compound, space group, case, functional, remark, acceptor ionization energy (0/-) [eV]
Ba5Sb4, Cmce, O on Sb's site, ML-hybrid DFT (HSE06), further charges may be stable, 0.4
InGe2S, P-3m1, Cl on S's site, ML-r²SCAN+rVV10 with HSE06 band edges, further charges may be stable, 0.8
Ir2Mo3Mg3O12, No. 146, O_{Mg}, ML-r²SCAN with HSE06 band edges, further charges may be stable, 1.1
Al10ZnO16, No. 160, Ni_{Zn}, ML-r²SCAN with HSE06 band edges, further charges may be stable, 5.2
Mg3TeO6, R-3, Sb on Te's site, ML-hybrid DFT (HSE06), further charges may be stable, 0.9
Mg2NF, No. 141, O_{F}, ML-r²SCAN with HSE06 band edges, further charges may be stable, 0.9
NbS3, No. 2, N_{S}, ML-r²SCAN+rVV10 with HSE06 band edges, further charges may be stable, 0.9
SiSeS, C2/m, Al on Si's site, ML-r²SCAN+rVV10 with HSE06 band edges, further charges may be stable, 1.0
Bi2TeS2, No. 160, S_{Bi}, ML-r²SCAN+rVV10 with HSE06 band edges, further charges may be stable, 0.7
TiSnO4, No. 13, Ga_{Sn}, ML-DD-RSH-CAM, further charges may be stable, 1.6
Pr(HF)(BF4)2F, P21/m, Pr on F's site, ML-r²SCAN with HSE06 band edges, further charges may be stable; 4f levels left out, 7.5
W2NdNaO8, No. 60, W_{Nd}, ML-r²SCAN with HSE06 band edges, further charges may be stable; 4f levels left out, 5.0
LaYMgO4, P4122, N on O's site, ML-r²SCAN with HSE06 band edges, further charges may be stable, 2.2
Sn3Zn3Cu6Se4S8, No. 8, vanadium at the tin position, ML-hybrid DFT (HSE06), further charges may be stable, 0.4
ordered CuAlSe1.5S0.5, No. 5, vanadium at the copper position, ML-hybrid DFT (HSE06), further charges may be stable, 2.3
Mg3BiSb5, I212121, Sn on Sb's site, ML-hybrid DFT (HSE06), further charges may be stable, 0.3
AlN, P63mc, Ti on Al's site, ML-PBE0, further charges may be stable, 5.2
TiSe2O6, No. 14, N_{O}, ML-r²SCAN with HSE06 band edges, further charges may be stable, 1.7
TaScO4, No. 30, Mg_{Sc}, ML-hybrid DFT (HSE06), further charges may be stable, 0.8
PtZnBa3O6, No. 167, Pm_{Zn}, ML-r²SCAN with HSE06 band edges, further charges may be stable; 4f levels left out, 2.9
VYO4, No. 14, v_{V}, ML-hybrid DFT (HSE06), further charges may be stable, 2.9
LiScO2, No. 152, vanadium at the scandium position, ML-r²SCAN with HSE06 band edges, further charges may be stable, 4.9
ordered In0.25Al0.75As, No. 215, C_{As}, ML-r²SCAN with HSE06 band edges, further charges may be stable, 0.1
SnMgAsP, No. 24, Li_{Mg}, ML-hybrid DFT (HSE06), further charges may be stable, 0.0
ThCdK2S4, No. 10, S_{Th}, ML-r²SCAN with HSE06 band edges, further charges may be stable, 1.6
NiSi3P2, No. 1, V_{Si}, ML-DD-RSH-CAM, further charges may be stable, 0.3
Cs9RbH9Au5, No. 2, Sr_{Rb}, ML-DD-RSH-CAM, further charges may be stable, 3.2
Nb2Se9, No. 2, N_{Se}, ML-hybrid DFT (HSE06), further charges may be stable, 1.0
SnTe, No. 62, Co_{Sn}, ML-hybrid DFT (HSE06), further charges may be stable, 0.4
ordered Ge0.125Si0.875C, No. 115, V_{C}, ML-r²SCAN with HSE06 band edges, further charges may be stable, 2.4
Sr2Ge, Pnma, interstitial Ge, ML-hybrid DFT (HSE06), further charges may be stable, 0.6
BeGeAs2, No. 122, Be_{Ge}, ML-r²SCAN with HSE06 band edges, further charges may be stable, 0.0